Estimated by a model fitted to DFT

{"compound": "P6/mmm ScB2(10-11) on I4/mmm TiGa3(001)", "method": "ML-predicted r2SCAN+rVV10", "work of separation (WoS) [J m⁻²]": 2.8}
{"compound": "P63/mmc Cd(0001) on R-3m CsICl2(01-12)", "method": "ML-predicted r2SCAN+rVV10", "remark": "this method failed a lab check: work of separation", "work of separation (WoS) [J m⁻²]": 0.27}
{"compound": "Im-3m K(111) on C2221 Y3TaO7(110)", "method": "ML-predicted r2SCAN+rVV10", "remark": "this method failed a lab check: work of separation", "work of separation (WoS) [J m⁻²]": 0.65}
{"compound": "C2/m NbTe2(20-1) on P-3m1 SiTe2(0001)", "method": "ML-predicted r2SCAN+rVV10", "work of separation (WoS) [J m⁻²]": 0.38}
{"compound": "Re (0001) in contact with BN (110) (zinc blende type)", "method": "ML-predicted r2SCAN+rVV10", "remark": "this method failed its lab check", "interfacial cleavage energy [J m⁻²]": 2.41}
{"compound": "rhombohedral Bi (0001) on top of bcc Mo (111)", "method": "ML-predicted r2SCAN+rVV10", "work of separation (WoS) [J m⁻²]": 2.14}
{"compound": "Al (111) in contact with antifluorite-type Li2O (110)", "method": "ML-predicted r2SCAN+rVV10", "remark": "this method failed a lab check: a work of adhesion's change between two substrates", "interfacial cleavage energy [J m⁻²]": 1.38}
{"compound": "Im-3m W(110) on P-31m CaSb2O6(10-11)", "method": "ML-predicted r2SCAN+rVV10", "remark": "this method failed a lab check: work of separation", "work of separation (WoS) [J m⁻²]": 2.74}
{"compound": "cubic TiW (111) [bcc (111)] on top of fcc Au (111)", "method": "ML-predicted r2SCAN+rVV10", "work of separation (WoS) [J m⁻²]": 3.94}
{"compound": "orthorhombic TiSi (001) on top of c-BN (110)", "method": "ML-predicted r2SCAN+rVV10", "remark": "this method failed a lab check: work of separation", "work of separation (WoS) [J m⁻²]": 1.42}
{"compound": "cubic Ge (110) on top of orthorhombic LaInO3 (100)", "method": "ML-predicted r2SCAN+rVV10", "work of separation (WoS) [J m⁻²]": 1.44}